This document contains no calculations or measurements, only machine-learned estimates of what each named method would give. Some random noise has been added.

For a system consisting of the Co_i defect held at the vacancy-dopant cluster B2V in Si (elemental silicon), the ML-HSE neutral-interstitial binding energy is 3.3 eV.
With exchange and correlation described by ML-r²SCAN, the segregation energy (dopant energy at the best interface site minus that inside the semiconductor) for an interstitial S atom at the buried interface of a-Ga$_{0.9}$Al$_{0.1}$O$_{1.5}$-covered Si (001) (remark: an idealized interface; a learned potential made the glass) is about -2.0 eV.
In the ML-HSE description of a complex of Te substituting for As and vanadium substituting for Ga in GaAs (gallium(III) arsenide), the association energy for neutral defects (energy released on pairing) is about 0.6 eV.
The short answer is that the ML-r²SCAN impurity-modified work of separation for an overlayer of Pd (001) on W-ended W$_{2}$B (001) with P at a coverage of 2/3 ML at the buried interface (remark: not checked against measurements) is 2.8 J m-2.
If ML-HSE is used for Si_O-Si_O in cubic Sc2O3 (Ia-3), the resulting binding energy of the complex for neutral pair from neutral constituents (positive means attraction) is 0.28 eV.
For reference, the ML-HSE E_b (> 0 is attractive) for neutral defects for the (Hf_{Zn}–H_{Te}) defect complex in zinc telluride is 1.5 eV.
The ML-r²SCAN prediction for the solute segregation energy (energy with the dopant at its preferred interface site less that with it in the semiconductor) of a single Zr interstitial at the boundary between Si (111) and a film of V$_{3}$Ge (remark: an idealized interface) is -3.1 eV.
Density functional theory with ML-HSE puts the binding energy (positive if they attract) (between neutral defects) for Cr$_\text{Al}$-O$_\text{i}$ in alpha-Al$_{2}$O$_{3}$ at 1.69 eV.
When interstitial C bound to the Sb2V cluster in diamond-cubic Ge (Fd-3m) is treated with ML-HSE, the interstitial trapping energy (energy before capture minus energy after, neutral charge states throughout) is 3.16 eV.
The predicted relaxed interfacial work of separation for an interface holding 8.3 atoms of O per square nanometre between Na (110) and SrF$_{2}$ (111) (remark: this method failed a lab check: a work of adhesion's change between two substrates), using ML-r²SCAN+rVV10, is 0.8 J m-2.
